Neural-network predictions

- Zn(0001) on Al2O3(11−20) (corundum structure): ML-r2SCAN+rVV10 (remark: this method failed a lab check) work of separation 0.6 J/m²
- a-As₂₂S₁₀Sb₁₅Te₅₃: ML-HSE06 (remark: a learned potential made the glass) estimated gap without tail states 1.4 eV
- BaCuSeF (space group P4/nmm), N_Se, at the defect's most favorable μ limit: ML-r2SCAN with HSE06 band edges (remark: further charges may be stable) formation energy with Fermi level in mid gap 3.7 eV
- (1 1 1̄) SrPdHf₂O₆ surface (space group C2/c), from the bulk band edges: ML-r2SCAN+U ionization potential 5.2 eV
- MgPd6Sn (space group P4/mmm): ML-r2SCAN shear modulus 42 GPa
- La₅Ge₆ (space group Cmmm), interstitial germanium (Geᵢ) diffusion, path: the easiest: ML-r2SCAN on a learned potential's paths migration barrier 0.5 eV
- Sr₂LaIr (space group P3m1): ML-r2SCAN plasma frequency 2.1 eV
- a-Al₀.₆₄Si₀.₂₆Y₀.₁OxNy (N/(N+O) = 0.2): ML-r2SCAN (remark: a learned potential made the glass) formation energy -2.7 eV/atom
- SrAlGa₃Se₇ (space group P2₁/c), Ga–Se antisite pair, charge: 0: ML-r2SCAN+rVV10 energy to exchange two nearby atoms 3.8 eV
- a-Nb₀.₇₃Bi₀.₁₆Ti₀.₁₁O₂.₂₈₅: ML-r2SCAN+rVV10 (remark: a learned potential made the glass) density 4.9 g/cm³
- Ca₂ScNbSi₂O₁₀ (space group P1̄): ML-PBE0 static dielectric constant 18
- MgSb (space group P4₂/mnm): ML-r2SCAN static dielectric constant 12
- V₃Si/ZnTe (001) contact: ML-r2SCAN interface energy 1.3 J/m²
- Ba₄GeAs₄ (space group P4̄3n): ML-r2SCAN+rVV10 mean lattice thermal conductivity with one isotope of each element at 300 K by the Boltzmann equation in r2SCAN 1.4 W/(m K)
- Na₂MgSi₄PoRu₃ (space group P1̄), Ru–Si antisite pair, charge: 0: ML-r2SCAN+rVV10 energy to exchange two nearby atoms 2.9 eV
- orthorhombic BaTiO₃ (100) contacted by cubic TaC (100): ML-r2SCAN+rVV10 with HSE06 band edges (remark: this method failed a lab check) electron barrier 0.2 eV